Estimated by a model fitted to DFT

diamond cubic Si, nearest-neighbor pair of a nickel interstitial and silver substituting for silicon
functional: ML-predicted HSE06
binding energy with the Fermi level at mid-gap: 0.8 eV

m-ZrO2, nearest-neighbor pair of Ga substituting for O and a Cl_O substitution
functional: surrogate HSE06
binding energy for E_F pinned at the host's own trapped hole's level: -0.82 eV

diamond-cubic Ge, Te at a site normally held by Ge in the first coordination shell of C substituting for Ge
functional: ML-HSE06
stabilization energy of the pair in C_Ge(0) + Te_Ge(+2) → C_Ge–Te_Ge(+2): -0.21 eV

alpha-Al2O3 in R-3c, interstitial F atom immediately neighbouring Se on the O sublattice
functional: ML-estimated HSE06
E_B (neutral): 1.21 eV

wurtzite GaN, Sc on the Ga sublattice next to Re occupying one Ga site
functional: ML-HSE06
binding energy (positive if they attract) (between neutral defects): 0.23 eV

4H-SiC, nearest-neighbor pair of a N_C substitution and As at a C site
functional: ML-HSE06
binding energy (attraction positive) for As_C(+1) + N_C(+1) → As_C–N_C(+2): -0.39 eV

zinc-blende InP in F-43m, Ca_In-Si_In pair
functional: ML-HSE06
energy released by the reaction Ca_In(-1) + Si_In(+1) → Ca_In–Si_In(0): 0.41 eV

polar orthorhombic HfO2, complex of Y on the Hf site and an extra, interstitial O atom
functional: ML-HSE06
binding energy evaluated at mid-gap: 0.12 eV